Estimates, from a fitted model

Columns: ML-estimated characteristic Debye temperature [kelvin]; ML-estimated volume per atom [Å³]
Pb0.93Si0.2O0.8Te0.07: 179, 21.1
Te3Ni: 212, 24.2
WO1.41F1.59: 299, 13.46
Cd2Sn: 176, 25.5
CeMn4Al12: 489, 15.63
CeFeAsO0.88F0.12: 312, 17.08
La5Co3Ni3: 166, 21.9
SrMgNi4C4: 386, 12.26
AgFe2As2: 266, 15.52
Li2NiPt3: 278, 14.48
TbFe2B2: 470, 12.00
CuH4Pb3O3: 189, 14.31
ZrSiMo: 454, 16.62
In2Sn3Hg3Te4Se5: 148, 29.9
Er5Al4: 263, 23.8
IrSi2.3P0.7Pt0.004: 408, 15.38